Surrogate-model predictions

{"compound": "orthorhombic NiSi", "system": "Mg_Si–V_Si pair", "method": "ML-estimated r2SCAN", "hopping barrier for long-range diffusion [eV]": 1.91}
{"compound": "wurtzite ZnO", "system": "Ge on the Zn site next to Mg on the Zn site", "method": "ML-HSE06", "neutral-state association energy [eV]": -0.01}
{"compound": "diamond (C)", "system": "nearest-neighbor pair of Si replacing a C atom and substitutional Au on the C sublattice", "method": "ML-estimated HSE06", "binding energy (positive if they attract) (Au_C(-1) + Si_C(0) → Au_C–Si_C(-1)) [eV]": 1.42}
{"compound": "β-Ga2O3", "space_group": "C2/m", "system": "complex of Ti on the Ga site and an Y atom occupying a Ga site", "method": "ML-predicted HSE06", "remark": "shallow levels aren't counted", "ε(+1/0) referenced to the valence band edge [eV]": 3.62}
{"compound": "4H-SiC", "system": "In_C-P_C pair", "method": "surrogate HSE06", "binding energy (positive if they attract) (Fermi level at mid-gap) [eV]": 0.25}
{"compound": "hexagonal BN", "system": "nearest-neighbor pair of an extra, interstitial manganese atom and a Hf_B substitution", "method": "estimated HSE06", "E_B (neutral) [eV]": 2.26}
{"compound": "rock-salt MgO", "system": "Te_O–V_O complex in charge state +2", "method": "ML-r2SCAN", "migration barrier [eV]": 3.24}
{"compound": "cubic Sc2O3", "space_group": "Ia-3", "system": "nearest-neighbor pair of Ga substituting for Sc and an As_O substitution", "method": "estimated HSE06", "remark": "shallow levels aren't counted", "0/-1 thermodynamic level (from VBM) [eV]": 2.69}